Surrogate-model predictions

[ML-HSE06] Sc2O3 (space group Ia-3), S_O with a neighbouring V_O with charge 0, bixbyite: migration barrier = 3.25 eV
[ML-HSE06] diamond cubic Si (space group Fd-3m), Pd on Si's site next to interstitial Ni: binding energy with pair and constituents neutral = 0.5 eV